| compound | symmetry | method | remark | predicted band gap [eV] |
|---|---|---|---|---|
| MgCdZnAs2 | I41/acd | ML-HSE06 | - | 0.9 |
| Li3VSe4 | Cm, no. 8 | ML-GW (G0W0@r²SCAN) | - | 2.7 |
| Sm2O2Se | I4/mmm, no. 139 | ML-HSE06 | 4f levels left out | 3.2 |
| RbRhH4 | C2/c | ML-HSE06 | - | 2.1 |
| TiSe2S6 | C2/m, no. 12 | ML-HSE06 | - | 0.9 |
| LuHfSbO6 | C2/c, no. 15 | ML-HSE06 | - | 5.2 |
| Ga3Cu21Si12Rh8 | P-62m | ML-HSE06 | - | 0.0 |
| C6H10N2Na2O10S2Zn | P21/c, no. 14 | ML-HSE06 | - | 6.4 |
| RbBaVSe4 | Pnma | ML-HSE06 | - | 1.9 |
| Mn6Fe4Se11 | C2/m, no. 12 | ML-HSE06 | - | 0.5 |
| Ca10HgGe2P6 | R32, no. 155 | ML-HSE06 | - | 0.8 |
| LuRe6Sn2MoPd2 | P-4m2, no. 115 | ML-HSE06 | - | 0.0 |
| Cu2Sr5V2O12 | C2/m, no. 12 | ML-HSE06 | - | 3.3 |
| ordered Sr0.8Ba0.2O | I4/m, no. 87 | ML-GW (G0W0@r²SCAN) | - | 5.1 |
| ZrRu4Al3 | P4/mmm, no. 123 | ML-HSE06 | - | 0.0 |
| Rh4Zn3Sn | Im-3m | ML-HSE06 | - | 0.0 |